Compound  Symmetry  System  Theory  Result
Li2HfSi3TeO10 (101)  P1  from the bulk band edges  ML-r²SCAN  valence band maximum below the vacuum level 6.23 eV
Sc15Ir4Os2Ru3 (0001)  R-3m  -  ML-r²SCAN  ΔE_H* (r2SCAN) -0.96 eV